| Formula | Symmetry | System | Method | Remark | Result |
|---|---|---|---|---|---|
| AgAlS<sub>2</sub> | I-42d | Al-on-S antisite (Al<sub>S</sub>), growth conditions most conducive to defect formation | ML-r2SCAN with HSE06 band edges | further charges may be stable | defect formation energy at mid-gap 5.19 eV |
| NaScSnO<sub>4</sub> | Pmc2<sub>1</sub> | H interstitial (H<sub>i</sub>) | an ML model of the study of a defect (r2SCAN, against HSE06's band edges) | further charges may be stable | defect formation energy E<sub>f</sub> (E<sub>F</sub> at midgap, most favorable chemical potentials) 0.19 eV |
| FrCeAuSe<sub>3</sub> | Cmcm | Au-on-Se antisite (Au<sub>Se</sub>), growth conditions most conducive to defect formation | ML-r2SCAN with HSE06 band edges | further charges may be stable | defect formation energy at mid-gap 1.26 eV |
| ordered In<sub>0.25</sub>Al<sub>0.75</sub>As | P-43m | Mg replacing In (Mg<sub>In</sub>), growth conditions most conducive to defect formation | ML-r2SCAN with HSE06 band edges | further charges may be stable | defect formation energy at mid-gap 0.17 eV |
| Cu2HgSiTe3Se | Cm | interstitial H | an ML model of the study of a defect (r2SCAN+rVV10, against HSE06's band edges) | further charges may be stable | defect formation energy E<sub>f</sub> (E<sub>F</sub> at midgap, most favorable chemical potentials) 1.66 eV |
| BC2S | Pmm2 | interstitial Se | an ML model of the study of a defect (r2SCAN+rVV10, against HSE06's band edges) | further charges may be stable | defect formation energy E<sub>f</sub> (E<sub>F</sub> at midgap, most favorable chemical potentials) 6.87 eV |
| Rb<sub>2</sub>AuAs | Cmcm | C replacing As (C<sub>As</sub>), growth conditions most conducive to defect formation | ML-r2SCAN with HSE06 band edges | further charges may be stable | defect formation energy at mid-gap 3.69 eV |
| Sc<sub>2</sub>SeTe<sub>2</sub> | Immm | Se vacancy (V<sub>Se</sub>), growth conditions most conducive to defect formation | ML-r2SCAN with HSE06 band edges | further charges may be stable | defect formation energy at mid-gap 1.54 eV |
| NaPrTe<sub>2</sub> | Fd-3m | Sb replacing Te (Sb<sub>Te</sub>), growth conditions most conducive to defect formation | ML-r2SCAN+rVV10 with HSE06 band edges | further charges may be stable | defect formation energy at mid-gap 1.08 eV |
| La<sub>2</sub>SiO<sub>5</sub> | P2<sub>1</sub>/c | Ca interstitial (Ca<sub>i</sub>) | an ML model of the study of a defect (r2SCAN, against HSE06's band edges) | further charges may be stable | defect formation energy E<sub>f</sub> (E<sub>F</sub> at midgap, most favorable chemical potentials) 1.45 eV |
| Ag<sub>2</sub>CdGeTe<sub>2</sub>Se<sub>2</sub> | C2 | H interstitial (H<sub>i</sub>), growth conditions most conducive to defect formation | ML-r2SCAN+rVV10 with HSE06 band edges | further charges may be stable | defect formation energy at mid-gap 1.35 eV |
| ordered In<sub>0.125</sub>Ga<sub>0.875</sub>As | F-43m | Ge interstitial (Ge<sub>i</sub>) | an ML model of the study of a defect (r2SCAN, against HSE06's band edges) | further charges may be stable | defect formation energy E<sub>f</sub> (E<sub>F</sub> at midgap, most favorable chemical potentials) 3.06 eV |
| ordered Ga<sub>0.25</sub>Al<sub>0.75</sub>As | P-43m | Se replacing As (Se<sub>As</sub>), growth conditions most conducive to defect formation | ML-r2SCAN with HSE06 band edges | further charges may be stable | defect formation energy at mid-gap 0.32 eV |
| Sr<sub>4</sub>RhTaO<sub>8</sub> | Cmmm | Rh-on-Ta antisite (Rh<sub>Ta</sub>), growth conditions most conducive to defect formation | ML-r2SCAN with HSE06 band edges | further charges may be stable | defect formation energy at mid-gap -0.95 eV |
| Nd2WO6 | C2/c | Nd vacancy, in the growth that favours it most | ML-r2SCAN with HSE06 band edges | further charges may be stable | defect formation energy at mid-gap 3.04 eV |
| C2N2Se | Cmce | Sb on Se's site | an ML model of the study of a defect (r2SCAN+rVV10, against HSE06's band edges) | further charges may be stable | defect formation energy E<sub>f</sub> (E<sub>F</sub> at midgap, most favorable chemical potentials) 1.68 eV |